Predictions of a model fitted to DFT for real and hypothetical materials (not simulated directly).

When Ba2PoTe in P4/nmm is calculated with ML-DD-r²SCANH with spin-orbit coupling, the estimated band-gap energy is 2.31 eV.
We ran ML-DFT-HSE06 on CrSr3N4 in Pnma and found that its estimated band-gap energy is 2.54 eV.
We ran ML-GW (G0W0 from r²SCAN) on HgSn4Cd2Mg3As12 in P-43n and found that its estimated band-gap energy is 1.00 eV.
We ran ML-DFT-HSE06 on Ge3AgZr6 in P3 and found that its estimated band-gap energy is 0.00 eV.
When TaIn3As2 in P1 is calculated with ML-DFT-HSE06, the estimated band-gap energy is 0.00 eV.
We ran ML-DFT-HSE06 on SnScBa in I4/mmm and found that its estimated band-gap energy is 0.00 eV.
When SbON in Pbca is calculated with ML-DFT-HSE06, the estimated band-gap energy is 2.35 eV.
When Sr23PbMo8O48 in P-1 is calculated with ML-HSEsol, the estimated band-gap energy is 2.36 eV.
When NpHg2CsCl8 in R-3 is calculated with ML-DFT-HSE06, the estimated band-gap energy is 2.50 eV.
We ran ML-DFT-HSE06 on GaBa2RbS4 in Pnma and found that its estimated band-gap energy is 3.75 eV.
We ran ML-evGW0 on RbAl3InGaTe8 in P21 and found that its estimated band-gap energy is 2.58 eV.
When Mg3Zn3As4 in Cm is calculated with ML-DFT-HSE06, the estimated band-gap energy is 1.05 eV.